Machine-learning estimates, not calculations

## MgO [Fm-3m], mobile interstitial Cl with charge +3, rock-salt
ML-predicted r2SCAN results
long-range migration barrier: 1.55 eV

## Ga2O3 [C2/m], B migration by the interstitial mechanism, β-phase, charge -1
ML-predicted r2SCAN results
hopping barrier for long-range diffusion: 1.62 eV

## ZnS, vacancy-mediated Ti_Zn (V_Zn partner) carrying total charge 0, zinc-blende
estimated r2SCAN results
kinetic barrier to long-range diffusion: 1.6 eV

## WS2 [P63/mmc], La on interstitial sites in the +3 charge state, bulk 2H
surrogate r2SCAN results
rate-limiting migration barrier: 1.52 eV

## zinc-blende ZnTe, 0 state of the interstitial Be atom
estimated r2SCAN results
energy barrier for diffusion (excluding formation): 0.64 eV

## SiC, Bi_Si-V_Si pair with charge +3, 3C
surrogate r2SCAN results
long-range migration barrier: 6.76 eV

## zinc blende indium phosphide [F-43m, cubic], interstitial vanadium diffusion, singly positive
ML-estimated DFT (r2SCAN) results
migration barrier: 1.02 eV

## MoS2 [P63/mmc], Ru migration by the interstitial mechanism, bulk 2H, charge 0
ML-estimated HSE06 results
migration barrier: 1.26 eV